formula; space group; method; bulk elastic modulus [GPa]
Sr4CaSn4Ge3; Pm; ML-r2SCAN meta-GGA; 40